Neural-network predictions for materials that may not exist

Crystal  Symmetry  Method  Pugh's ratio B/G
Ca4In2Ni4B3W4  No. 146  ML-r²SCAN  2.12
Mg4Pt2InGe (magnesium platinum indium germanide)  No. 187  ML-r²SCAN  1.90
EuAl2As2  I4/mmm  ML-r²SCAN  2.00
SrPd6Zr4  P-6m2  ML-r²SCAN  4.21